Rough figures, taken from calculations and perturbed at random

Task: estimate the approximate r2SCAN result for Al migration by the vacancy mechanism in Ti (space group P63/mmc) (hcp, on Ti's site, paired with a vacancy of Ti).
Answer: E_mig within the (0 0 1) plane 1.07 eV

Task: estimate the approximate HSE06 result for Al migration by the vacancy mechanism in Si (space group Fd-3m) (diamond-cubic, on Si's site, paired with a vacancy of Si, charge -1) (remark: In r2SCAN, at the lowest form, the triplet lies only +0.06 eV from the closed shell before it relaxes, and it has a path only in the smaller cell).
Answer: migration energy (E_m) for three-dimensional transport 1.84 eV